Q: What does ML-GGA-PBEsol give for TlIn2S4 (Fd-3m)?
A: The formation energy from the elements is -0.4 eV atom⁻¹.

Q: What does ML-r²SCAN+rVV10 with HSE06 band edges give for Pb(111) in contact with MgF$_{2}$(100)?
A: The electron barrier height is 1.8 eV.